# Approximate values from a learned model for known or invented materials (not simulated directly)

At the ML-r2SCAN meta-GGA level, Ru₁₂Cu₁₉Ga₄Be₃Ti₃ in P3m1 shows an average volume per atom of 12.3 Å³ per atom.
According to ML-r2SCAN+rVV10, AlGdOBr₄ in I4̄ has an electron density-of-states effective mass of 40 mₑ.